Estimated by a model fitted to DFT

Task: estimate the ML-predicted r²SCAN+rVV10 result for the Li(110)/PdCoO₂(01−12) interface (remark: this method has passed no lab check, and failed one on pairs that react).
Answer: ideal work of separation (W_sep) 2.59 J m-2